Machine-learning estimates, not calculations

At the ML-r2SCAN+rVV10 level, Cu(111) on SrF2(111) (fluorite structure) (remark: this method failed a lab check: a work of adhesion's change between two substrates) shows a work of separation of 0.45 J/m².
According to ML-r2SCAN+rVV10, Co2FeAl(110) on MoB2(10-14) has a work of separation of 3.61 J/m².
According to ML-r2SCAN+rVV10, I4/mmm TiGa3(101) on C2/m TaTe2(20-1) has a work of separation of 1.02 J/m².
At the ML-r2SCAN+rVV10 level, K2PdCl6(111) on ScAl3C3(0001) shows a work of separation of 2.3 J/m².
At the ML-r2SCAN+rVV10 level, BaAg5(10-10) on CdSnAs2(110) (remark: this method failed a lab check: work of separation) shows a work of separation of 1.59 J/m².
At the ML-r2SCAN+rVV10 level, I4/mcm Ni2B(101) on Pnma NiSi(001) shows a work of separation of 4.11 J/m².
According to ML-r2SCAN+rVV10, Pd(001) on C-ended Ti3AlC(001) (antiperovskite structure) (remark: this method has passed no lab check, and failed one on pairs that react) has a work of separation of 4.08 J/m².
At the ML-r2SCAN+rVV10 level, LaH2(111) on ScVO4(101) (remark: this method failed a lab check: work of separation) shows a work of separation of 1.6 J/m².